{"compound": "Nb3PdSe2S4", "space_group": "P42/mmc, No. 131", "method": "ML-HSE06+D3", "predicted VBM–CBM gap [eV]": 0.00}
{"compound": "Cs4ZnP2", "space_group": "R-3m", "method": "ML-G0W0 with spin-orbit coupling", "predicted VBM–CBM gap [eV]": 1.91}
{"compound": "Zn3BeSe4", "space_group": "I-42m, No. 121", "method": "ML-HSEsol", "predicted VBM–CBM gap [eV]": 2.98}
{"compound": "K3Mg(PO3)Cl4", "space_group": "Pnma", "method": "ML-HSE", "predicted VBM–CBM gap [eV]": 6.41}
{"compound": "Zr6MnTa2O18", "space_group": "P21, No. 4", "method": "ML-HSE", "predicted VBM–CBM gap [eV]": 4.14}
{"compound": "Ti51Se", "space_group": "R3, No. 146", "method": "ML-HSE", "predicted VBM–CBM gap [eV]": 0.00}
{"compound": "Sc2Cd2N", "space_group": "P-3m1, No. 164", "method": "ML-HSE", "predicted VBM–CBM gap [eV]": 0.00}
{"compound": "Ba3GeAs4", "space_group": "Pnma, No. 62", "method": "ML-HSE", "predicted VBM–CBM gap [eV]": 1.16}